# Output of a DFT surrogate for possibly hypothetical materials

ML-r2SCAN+rVV10 and r2SCAN gives monoclinic Ge3 P2 Sb1 in #12 an electron polaron binding energy of 1 meV.
ML-r2SCAN gives triclinic Ga2 H10 N2 O18 P4 Y2 in #2 an electron polaron binding energy of 177 meV.
ML-r2SCAN predicts that monoclinic ordered Al1.5Ga0.5CO in #11 has an electron polaron binding energy of 75 meV.
ML-r2SCAN+rVV10 and r2SCAN gives InF3 in C2/m an electron polaron binding energy of 173 meV.
ML-r2SCAN+rVV10 and r2SCAN predicts that GeTe9W6Se5 in P-1 has an electron polaron binding energy of 2 meV.
ML-r2SCAN+rVV10 and r2SCAN predicts that Ag2In2Te3S in C2 has an electron polaron binding energy of 4 meV.
ML-r2SCAN predicts that monoclinic dibarium magnesium disilicate in #15 has an electron polaron binding energy of 143 meV.
ML-r2SCAN+rVV10 and r2SCAN gives tetragonal Ag1 B1 Br3 Cl16 Na15 in #112 an electron polaron binding energy of 104 meV.
ML-r2SCAN gives monoclinic zinc selenite in #14 an electron polaron binding energy of 166 meV.
ML-r2SCAN+rVV10 and r2SCAN predicts that Ca4As2Te in I-42d has an electron polaron binding energy of 52 meV.
ML-r2SCAN+rVV10 and r2SCAN gives trigonal Ca3 S1 Te2 in #164 an electron polaron binding energy of 39 meV.
ML-r2SCAN+rVV10 and r2SCAN predicts that tetragonal Cl4 S1 Zn5 in #88 has an electron polaron binding energy of 52 meV.
ML-r2SCAN+rVV10 and r2SCAN gives CaP2O4 in C2/m an electron polaron binding energy of 241 meV.
ML-r2SCAN predicts that monoclinic Ba3 N1 Nb5 O14 in #8 has an electron polaron binding energy of 191 meV.
ML-r2SCAN predicts that trigonal Al1 As4 B1 Si1 Sn1 in #143 has an electron polaron binding energy of 4 meV.
ML-r2SCAN predicts that rhombohedral Al4 As4 S1 Sr1 in #160 has an electron polaron binding energy of 23 meV.